Formula & Space group & Case & Method & Surface energy γ [J/m2] \\
\hline
(011) As1 Ir1 Sb1 surface & No. 14 & - & ML-r2SCAN+rVV10 & 1.53 \\
(310) Au1 Ca1 N1 Sr1 surface & No. 63 & - & ML-r²SCAN & 0.65 \\
Sn2Sb3F13 & P-1 & (-212) surface & ML-r²SCAN & 0.17 \\
(110) N4 O1 S1 Sr8 surface & No. 141 & - & ML-r2SCAN+rVV10 & 0.75 \\